Te-Ge-Sc glass (20 at.% Ge and 15 at.% Sc, balance Te)
functional: ML-DFT-HSE06
remark: a learned potential made the glass
estimated bandgap energy with band tails omitted: 1.46 eV

magnesium tantalum silicon oxide glass (Ta/(Mg+Ta+Si) = 0.37, Si/(Mg+Ta+Si) = 0.22)
functional: ML-DFT-HSE06
remark: a learned potential made the glass
estimated band gap including tail states: 5.05 eV

magnesium aluminum silicon oxide glass (Al/(Mg+Al+Si) = 0.37, Si/(Mg+Al+Si) = 0.07)
functional: ML-DFT-r2SCAN
remark: a learned potential made the glass
estimated band gap including tail states: 3.69 eV

amorphous As35Ga15Se31Te19
functional: ML-r2SCAN+D3
remark: a learned potential made the glass
estimated bandgap energy with band tails omitted: 1.32 eV

SiAlYON glass (29.5 at.% Si, 4.8 at.% Al, 2.6 at.% Y, 49.2 at.% O and 13.9 at.% N)
functional: ML-DFT-r2SCAN
remark: a learned potential made the glass
estimated band gap including tail states: 3.80 eV

Ge-Ga-S-Si glass (26 at.% Ga, 23 at.% S and 9 at.% Si, balance Ge)
functional: ML-DFT-HSE06
remark: a learned potential made the glass
estimated bandgap energy with band tails omitted: 1.86 eV

SiMgON glass (34.6 at.% Si, 1.4 at.% Mg, 50.5 at.% O and 13.4 at.% N)
functional: ML-DFT-r2SCAN
remark: a learned potential made the glass
estimated band gap including tail states: 3.90 eV

amorphous Sc49Sb31La20 oxide
functional: ML-DFT-r2SCAN
remark: a learned potential made the glass
estimated band gap including tail states: 3.53 eV

amorphous Ge22Sb13Se56S9
functional: ML-DFT-HSE06
remark: a learned potential made the glass
estimated bandgap energy with band tails omitted: 2.33 eV

SiTaLaON glass (15 at.% Si, 13.6 at.% Ta, 8.1 at.% La, 38 at.% O and 25.3 at.% N)
functional: ML-DFT-r2SCAN
remark: a learned potential made the glass
estimated band gap including tail states: 2.70 eV

amorphous Al65Si35 oxynitride with 6% N
functional: ML-DFT-r2SCAN
remark: a learned potential made the glass
estimated band gap including tail states: 3.86 eV

silicon tantalum yttrium oxide glass (Ta/(Si+Ta+Y) = 0.34, Y/(Si+Ta+Y) = 0.22)
functional: ML-DFT-HSE06
remark: a learned potential made the glass
estimated band gap including tail states: 5.12 eV

S-Sb-Si glass (17 at.% Sb and 14 at.% Si, balance S)
functional: ML-r2SCAN+D3
remark: a learned potential made the glass
estimated bandgap energy with band tails omitted: 1.94 eV

S-Se-Si-Ga glass (21 at.% Se, 10 at.% Si and 9 at.% Ga, balance S)
functional: ML-DFT-HSE06
remark: a learned potential made the glass
estimated bandgap energy with band tails omitted: 2.47 eV

silicon aluminum yttrium oxide glass (Al/(Si+Al+Y) = 0.25, Y/(Si+Al+Y) = 0.23)
functional: ML-DFT-r2SCAN
remark: a learned potential made the glass
estimated band gap including tail states: 4.64 eV

Se-Ge-Sb-Te glass (13 at.% Ge, 13 at.% Sb and 10 at.% Te, balance Se)
functional: ML-r2SCAN+D3
remark: a learned potential made the glass
estimated bandgap energy with band tails omitted: 1.42 eV

Te-S-Ga-Ge glass (36 at.% S, 12 at.% Ga and 8 at.% Ge, balance Te)
functional: ML-DFT-HSE06
remark: a learned potential made the glass
estimated bandgap energy with band tails omitted: 1.53 eV

amorphous Sb25Ga20Si19Se36
functional: ML-r2SCAN+D3
remark: a learned potential made the glass
estimated bandgap energy with band tails omitted: 1.42 eV

amorphous Si87Y13 oxide
functional: ML-DFT-HSE06
remark: a learned potential made the glass
estimated band gap including tail states: 6.09 eV

amorphous Si22Ga14Ge16Te41S7
functional: ML-r2SCAN+D3
remark: a learned potential made the glass
estimated bandgap energy with band tails omitted: 1.30 eV

amorphous Al60La40 oxide
functional: ML-DFT-r2SCAN
remark: a learned potential made the glass
estimated band gap including tail states: 4.10 eV

Se-As-Sb-Ge glass (17 at.% As, 16 at.% Sb and 8 at.% Ge, balance Se)
functional: ML-r2SCAN+D3
remark: a learned potential made the glass
estimated bandgap energy with band tails omitted: 1.68 eV

TaAlSiON glass (14.4 at.% Ta, 10.4 at.% Al, 8.7 at.% Si, 61.9 at.% O and 4.7 at.% N)
functional: ML-DFT-r2SCAN
remark: a learned potential made the glass
estimated band gap including tail states: 3.26 eV

amorphous La45As40Al15 oxynitride with 10% N
functional: ML-DFT-HSE06
remark: a learned potential made the glass
estimated band gap including tail states: 4.43 eV

amorphous Si84Ta16 oxynitride with 33% N
functional: ML-DFT-HSE06
remark: a learned potential made the glass
estimated band gap including tail states: 3.36 eV

SiScON glass (26.9 at.% Si, 9.5 at.% Sc, 54.7 at.% O and 8.9 at.% N)
functional: ML-DFT-HSE06
remark: a learned potential made the glass
estimated band gap including tail states: 4.68 eV

Te-Se-Si glass (42 at.% Se and 7 at.% Si, balance Te)
functional: ML-r2SCAN+D3
remark: a learned potential made the glass
estimated bandgap energy with band tails omitted: 1.09 eV

amorphous Si53Al30Ti17 oxynitride with 40% N
functional: ML-DFT-HSE06
remark: a learned potential made the glass
estimated band gap including tail states: 3.07 eV

S-As-Si glass (28 at.% As and 13 at.% Si, balance S)
functional: ML-DFT-HSE06
remark: a learned potential made the glass
estimated bandgap energy with band tails omitted: 2.96 eV

amorphous As18Si6Te68Se8
functional: ML-DFT-HSE06
remark: a learned potential made the glass
estimated bandgap energy with band tails omitted: 1.37 eV

yttrium aluminum titanium oxide glass (Al/(Y+Al+Ti) = 0.21, Ti/(Y+Al+Ti) = 0.07)
functional: ML-DFT-HSE06
remark: a learned potential made the glass
estimated band gap including tail states: 4.74 eV

amorphous Si87Al13 oxynitride with 30% N
functional: ML-DFT-HSE06
remark: a learned potential made the glass
estimated band gap including tail states: 4.86 eV